Values estimated by a neural network for materials that may not exist

TiMnNb2O8 [P-31m] / ML-r²SCAN / E_f -2.9 eV per atom